Values estimated by a neural network for possibly hypothetical materials (not first-principles results):

ML-r2SCAN+rVV10 run on NiCuGaSi (space group P4₂/ncm) finished: K/G = 3.10
ML-r2SCAN run on Ho4PaNb3O16 (space group Pbca) finished: K/G = 2.14
ML-r2SCAN run on ErNi₂B₂ (space group I4/mmm) finished: K/G = 1.75
ML-r2SCAN run on CaIr₂GeAs (space group P4/nmm) finished: K/G = 3.19
ML-r2SCAN run on Ba₄PdZn (space group P4/mmm) finished: K/G = 1.86
ML-r2SCAN+U run on La10Mo3WO24 (space group P1) finished: K/G = 2.46
ML-r2SCAN run on Zr₃Zn₂FeCu₄Rh₃ (space group P1̄) finished: K/G = 3.24
ML-r2SCAN+rVV10 run on spinel La₂CdSe₄ finished: K/G = 3.79
ML-r2SCAN run on Ga₅SiRu₃Rh₃ (space group I4/mmm) finished: K/G = 2.34
ML-r2SCAN run on V₂Ni₃Sn (space group R3̄m) finished: K/G = 1.97
ML-r2SCAN run on K₄Al₅ (space group P6₃/mmc) finished: K/G = 1.53
ML-r2SCAN run on K₃LuCrO₅ (space group P31m) finished: K/G = 2.04